Predictions of a model fitted to DFT for known or invented materials (not first-principles results).

When Si0.51La0.49O0.971N0.523 glass is calculated with ML-DFT-r2SCAN (remark: a learned potential made the glass), the estimated gap with tail states is 3.14 eV.

When HgRb2H4 (P2_1/m) is calculated with ML-DFT-r2SCAN, the mean electron mass is 0.71 m_e.

We ran ML-DFT-r2SCAN on AlZnBS4 (I-4) and found that its electronic permittivity by r2SCAN is 5.18.

We ran ML-r²SCAN with HSE06 band edges on Nb3Ir/SiGe (110) (remark: this method failed a lab check) and found that its electron barrier is 0.60 eV.